Properties predicted by machine learning for possibly hypothetical materials (not calculations)

We ran ML-r2SCAN with HSE06's shift on a-Ge19Te66Ga15 (remark: a learned potential made the glass; this method failed a lab check) and found that its predicted optical band gap (Tauc) is 0.62 eV.
We ran ML-r2SCAN with HSE06's shift on a-Ag38Hf30Te32 (remark: a learned potential made the glass; this method failed a lab check) and found that its predicted optical band gap (Tauc) is 1.74 eV.
We ran ML-r2SCAN with HSE06's shift on amorphous 67SiO2–23.1MgO–9.9Ga2O3 (mol%) (remark: a learned potential made the glass; this method failed a lab check) and found that its predicted optical band gap (Tauc) is 5.28 eV.
When amorphous Ta60Lu30In10 oxide is calculated with ML-r2SCAN with HSE06's shift (remark: a learned potential made the glass; this method failed a lab check), the predicted optical band gap (Tauc) is 4.76 eV.
When amorphous 50SiO2–46ZrO2–4BaO (mol%) is calculated with ML-r2SCAN with HSE06's shift (remark: a learned potential made the glass; this method failed a lab check), the predicted optical band gap (Tauc) is 5.62 eV.
We ran ML-r2SCAN with HSE06's shift on a-Al25Te51As24 (remark: a learned potential made the glass; this method failed a lab check) and found that its predicted optical band gap (Tauc) is 1.04 eV.
We ran ML-r2SCAN with HSE06's shift on a-Se26Te74 (remark: a learned potential made the glass; this method failed a lab check) and found that its predicted optical band gap (Tauc) is 0.57 eV.
We ran ML-r2SCAN with HSE06's shift on amorphous 64B2O3–36Ta2O5 (mol%) (remark: a learned potential made the glass; this method failed a lab check) and found that its predicted optical band gap (Tauc) is 5.08 eV.
When a-Ge28P21S40Se11 is calculated with ML-r2SCAN with HSE06's shift (remark: a learned potential made the glass; this method failed a lab check), the predicted optical band gap (Tauc) is 1.65 eV.
When a-As12Se74Te14 is calculated with ML-r2SCAN with HSE06's shift (remark: a learned potential made the glass; this method failed a lab check), the predicted optical band gap (Tauc) is 1.14 eV.
We ran ML-r2SCAN with HSE06's shift on a-Hf0.8Si0.2O0.444N1.037 (remark: a learned potential made the glass; this method failed a lab check) and found that its predicted optical band gap (Tauc) is 3.18 eV.
We ran ML-r2SCAN with HSE06's shift on a-Sn0.39Si0.35Ta0.26O1.225N0.603 (remark: a learned potential made the glass; this method failed a lab check) and found that its predicted optical band gap (Tauc) is 3.28 eV.
When a-Sb36S19Se45 is calculated with ML-r2SCAN with HSE06's shift (remark: a learned potential made the glass; this method failed a lab check), the predicted optical band gap (Tauc) is 1.50 eV.
We ran ML-r2SCAN with HSE06's shift on amorphous 84.4SrO–15.6Ta2O5 (mol%) (remark: a learned potential made the glass; this method failed a lab check) and found that its predicted optical band gap (Tauc) is 4.84 eV.
We ran ML-r2SCAN with HSE06's shift on amorphous 93SnO2–7Al2O3 (mol%) (remark: a learned potential made the glass; this method failed a lab check) and found that its predicted optical band gap (Tauc) is 2.35 eV.
When a-Sb42Ge8Te34Se16 is calculated with ML-r2SCAN with HSE06's shift (remark: a learned potential made the glass; this method failed a lab check), the predicted optical band gap (Tauc) is 0.61 eV.
When amorphous 53.4HfO2–16.1Al2O3–22.4ZrO2–8.1La2O3 (mol%) is calculated with ML-r2SCAN with HSE06's shift (remark: a learned potential made the glass; this method failed a lab check), the predicted optical band gap (Tauc) is 5.48 eV.
When a-Ge46Te28Se13Si13 is calculated with ML-r2SCAN with HSE06's shift (remark: a learned potential made the glass; this method failed a lab check), the predicted optical band gap (Tauc) is 0.59 eV.
We ran ML-r2SCAN with HSE06's shift on amorphous 45HfO2–28TiO2–27ZrO2 (mol%) (remark: a learned potential made the glass; this method failed a lab check) and found that its predicted optical band gap (Tauc) is 4.34 eV.
When a-Sb65Se18S10Te7 is calculated with ML-r2SCAN with HSE06's shift (remark: a learned potential made the glass; this method failed a lab check), the predicted optical band gap (Tauc) is 0.41 eV.
We ran ML-r2SCAN with HSE06's shift on amorphous 41.3SiO2–26.1ZrO2–23.9TiO2–8.7La2O3 (mol%) (remark: a learned potential made the glass; this method failed a lab check) and found that its predicted optical band gap (Tauc) is 4.57 eV.
We ran ML-r2SCAN with HSE06's shift on amorphous Pt60Y24Zr16 oxide (remark: a learned potential made the glass; this method failed a lab check) and found that its predicted optical band gap (Tauc) is 3.86 eV.
We ran ML-r2SCAN with HSE06's shift on amorphous La70Al21Ta9 oxide (remark: a learned potential made the glass; this method failed a lab check) and found that its predicted optical band gap (Tauc) is 5.18 eV.
We ran ML-r2SCAN with HSE06's shift on a-Ga19In8Te73 (remark: a learned potential made the glass; this method failed a lab check) and found that its predicted optical band gap (Tauc) is 0.74 eV.